Properties predicted by machine learning (not simulated directly)

crystal & symmetry & case & method & result \\
\hline
InRhTeO6 & P-31c & at 300 K & ML-r2SCAN meta-GGA & wavenumber below which vibrational modes carry 90% of the heat current 182 cm⁻¹ \\
SrMg2 & P63/mmc & - & ML-r2SCAN meta-GGA & ε_2 at 1 eV excluding the intraband (Drude) term 38.7 \\
BaLuLaO4 & Pnma & - & ML-r2SCAN shifted to the HSE06 gap & direct absorption edge (α = 1 μm⁻¹) 5.20 eV \\
KAgCdSe2 & C2/c & - & ML-r2SCAN meta-GGA & pressure coefficient of the band gap dE_g/dP 4 meV/GPa \\